These calculated values have been blurred a little, so none is exact

Calculations on Ba on the Hf sublattice next to a single Mg atom replacing Hf in monoclinic HfO2 with approximate HSE06 (remark: the host may rearrange around Ba_Hf–Mg_Hf(0); the host may rearrange around Ba_Hf(0)) yield a binding energy (positive if they attract) (Ba_Hf(0) + Mg_Hf(0) → Ba_Hf–Mg_Hf(0)) of 1.69 eV.

With approximate HSE06, we obtain for the Cl_C-H_i pair in 4H-SiC a ε(+1/0) above the valence band maximum of 2.9 eV.